To the reader: each result here is what a machine-learned model estimates the named functional would give, not a calculation or measurement. Some random noise has been added.

The short answer is that the surrogate r2SCAN relaxed work of separation (cost per unit area of detaching the film, with the impurity on the more favourable face) for CoSi2(111) (fluorite structure) covered first with Mg at a coverage of 0.67 ML and then with Ag(111) (remark: not checked against measurements) is 1.86 J/m2.
Modelling the CoAl(110)/Mo-ended Mo3Si(001) (A15 structure) interface after the addition of 8.4 N atoms per square nanometre (remark: not checked against measurements) with surrogate r2SCAN, one finds that the work of separation (relaxed, with the impurity staying on whichever surface gives the lower energy) is 2.5 J/m2.
At the surrogate r2SCAN+rVV10 level, the relaxed interfacial work of separation for the Ir(001)/ZnO(10-10) (wurtzite structure) stack with C at an areal density of 11.9 nm^-2 between the layers (remark: this method failed a lab check: a work of adhesion's change between two substrates) is about 1.9 J/m2.
The surrogate r2SCAN+rVV10 data give the work of separation (relaxed separated slabs minus the joined interface, per unit area, with the impurity on its preferred side) for the Cu3Au(111)/rock salt-type SrO(001) interface with an amount of O equivalent to 0.90 ML (remark: this method failed a lab check: a work of adhesion's change between two substrates) as about 1.1 J/m2.
For the Pt3Sn(111)/V-ended VB2(0001) (aluminium diboride structure) junction incorporating Cl at a coverage of 0.44 ML (remark: not checked against measurements), the interfacial work of separation at the surrogate r2SCAN level of theory is 0.3 J/m².
Note on Sb(0001) deposited over Ti at a dose of 4.8e14 cm^-2 on NaCl(001) (rock salt structure) (remark: this method failed a lab check: a work of adhesion's change between two substrates): separation energy per unit area (after relaxation, impurity kept on the side that minimizes the energy) with surrogate r2SCAN+rVV10 is 0.30 J/m2.
For the separation energy per unit area (after relaxation, impurity kept on the side that minimizes the energy) of a layer of Sc(0001) on a substrate of In2O3(110) (bixbyite structure) with 1.2e15 atoms/cm² of F sandwiched between them (remark: not checked against measurements), surrogate r2SCAN yields 4.5 J/m2.
Evaluating the work of separation (relaxed separated slabs minus the joined interface, per unit area, with the impurity on its preferred side) for the interface between Os(0001) and Ga2O3(100) (β-gallia structure) containing 1.1e15 H atoms per square centimetre (remark: this method failed a lab check: a work of adhesion's change between two substrates) with surrogate r2SCAN+rVV10 gives about 0.4 J/m².
The surrogate r2SCAN prediction for the relaxed work of adhesion of a film of In(101) on B-ended aluminium diboride-type TaB2(0001) with 4.0 atoms/nm² of H at the interface (remark: not checked against measurements) is 0.7 J/m2.
The surrogate r2SCAN result for the relaxed separation work (lower of the values for leaving the impurity on the film or on the substrate) of the Zr(0001)-on-A-type sesquioxide-type La2O3(0001) interface carrying 2.8 atoms/nm² of S (remark: not checked against measurements) is about 1.60 J/m2.
Our surrogate r2SCAN estimate of the relaxed film-substrate work of separation for Bi(0001) on ZrO2(001) (baddeleyite structure) with Cl at 2.00 monolayer coverage trapped beneath the film (remark: not checked against measurements) is about 0.1 J/m2.
For a system consisting of the Cu3Au(111)/Co-ended CoSi(111) (FeSi structure) interface after the addition of 7.0 H atoms per square nanometre (remark: this method has passed no lab check, and failed one on pairs that react), the surrogate r2SCAN+rVV10 relaxed separation work is 2.21 J/m².
If surrogate r2SCAN+rVV10 is used for the interface between Be(0001) and Mo-ended rhombohedral MoB2-type MoB2(0001) containing 1.3e15 atoms/cm² of B (remark: this method has passed no lab check, and failed one on pairs that react), the resulting interfacial work of separation (both surfaces relaxed, impurity retained by the one that binds it more strongly) is about 3.7 J/m².
